Q: What does ML-r²SCAN give for the interface between PtGe$_{2}$ and Ge(110)?
A: The specific interfacial energy is 0.8 J m⁻².

Q: What does ML-r²SCAN give for the interface between Zr$_{3}$Cu$_{4}$Si$_{2}$ and Ga$_{2}$AsP(001)?
A: The specific interfacial energy is 0.2 J m⁻².

Task: estimate the ML-r²SCAN result for Mo3Os on GaSb(001).
Answer: specific interfacial energy 1.2 J m⁻²

Q: What does ML-r²SCAN give for the interface between Ca and CdS(0001)?
A: The specific interfacial energy is -5.3 J m⁻².

Q: What does ML-r²SCAN give for the interface between HfNi$_{2}$Si$_{2}$ and ZnTe(001)?
A: The specific interfacial energy is 1.2 J m⁻².

Task: estimate the ML-r²SCAN result for Pt3In on AlGaN2(000-1).
Answer: specific interfacial energy 1.4 J m⁻²

Q: What does ML-r²SCAN give for the interface between Ni$_{2}$Ga$_{3}$ and InAs(110)?
A: The specific interfacial energy is 1.1 J m⁻².

Task: estimate the ML-r²SCAN result for Ni2Ge on H-terminated diamond(110).
Answer: specific interfacial energy 0.5 J m⁻²

Task: estimate the ML-r²SCAN result for the interface between TiIr$_{3}$ and AlGaN$_{2}$(000$\bar{1}$).
Answer: specific interfacial energy 1.7 J m⁻²

Task: estimate the ML-r²SCAN result for VGe2 on Cd2SeTe(001).
Answer: specific interfacial energy 1.1 J m⁻²

Task: estimate the ML-r²SCAN result for the interface between BaSi and 6H-SiC(000$\bar{1}$).
Answer: specific interfacial energy 1.8 J m⁻²

Task: estimate the ML-r²SCAN result for the interface between La and AlN(10$\bar{1}$0).
Answer: specific interfacial energy 1.0 J m⁻²

Task: estimate the ML-r²SCAN result for the interface between YSb and InAlAs$_{2}$(110).
Answer: specific interfacial energy 0.2 J m⁻²

Task: estimate the ML-r²SCAN result for the interface between Nb$_{5}$Te$_{4}$ and AlGaSb$_{2}$(001).
Answer: specific interfacial energy 0.5 J m⁻²

Task: estimate the ML-r²SCAN result for the interface between Pt$_{2}$Ge and Cd$_{2}$SeTe(110).
Answer: specific interfacial energy 0.7 J m⁻²

Q: What does ML-r²SCAN give for the interface between La$_{3}$Sn$_{7}$ and GaP(110)?
A: The specific interfacial energy is 0.3 J m⁻².

Task: estimate the ML-r²SCAN result for the interface between MoSi$_{2}$ and CdSe(000$\bar{1}$).
Answer: specific interfacial energy 1.8 J m⁻²

Q: What does ML-r²SCAN give for the interface between W$_{5}$Si$_{3}$ and ZnO(0001)?
A: The specific interfacial energy is 0.6 J m⁻².

Task: estimate the ML-r²SCAN result for the interface between Hf$_{5}$Si$_{3}$ and Si(100), with interfacial Mo.
Answer: specific interfacial energy 0.8 J m⁻²

Q: What does ML-r²SCAN give for the interface between Au$_{3}$Cu and ZnS(001)?
A: The specific interfacial energy is 0.9 J m⁻².

Task: estimate the ML-r²SCAN result for the interface between ScPd$_{2}$Ga and AlGaAs$_{2}$(001).
Answer: specific interfacial energy 0.6 J m⁻²

Q: What does ML-r²SCAN give for NbS on β-Ga2O3(-201)?
A: The specific interfacial energy is -0.2 J m⁻².

Task: estimate the ML-r²SCAN result for the interface between NiSi$_{2}$ and In$_{2}$AsP(110).
Answer: specific interfacial energy 1.0 J m⁻²

Q: What does ML-r²SCAN give for Ho on Ga2AsSb(001)?
A: The specific interfacial energy is -3.4 J m⁻².